Ti$_3$Ru$_2$OsP$_3$ [Cm, #8], (021) face
functional: ML-r2SCAN meta-GGA
chlorine adsorption energy calculated with the r²SCAN functional: -2.37 eV

U$_2$Fe$_{12}$Bi$_7$ [P-6, #174], (11-21) face
functional: ML-RPBE
RPBE-calculated adsorption energy E$_{ads}$ for CO: -1.40 eV

W$_3$Al [Pm-3n, #223], (100) face
functional: ML-RPBE
C adsorption energy (RPBE): 1.18 eV

RuAs [P2$_1$3, #198], (100) face
functional: ML-RPBE
C adsorption energy (RPBE): 3.02 eV